# Predictions of a model fitted to DFT for possibly hypothetical materials (not simulated directly)

Crystal, Space group, Functional, Predicted energy gap [eV]
orthorhombic beryllium barium oxide (BeBaO₂), Fdd2, ML-r2SCAN+U, 4.21